Calculated results with some random noise added

Calculations on Mg<sub>Hf</sub>–La<sub>Hf</sub> in monoclinic hafnium(IV) oxide in #14 with approximate HSE (remark: the host may rearrange around La_Hf–Mg_Hf(-1)) yield a transition level ε(-1/-3) measured from the VBM of 1.95 eV.

Calculations on C on N's site next to C on N's site in wurtzite AlN in P63mc with approximate HSE yield a transition level ε(-1/-2) measured from the VBM of 2.4 eV.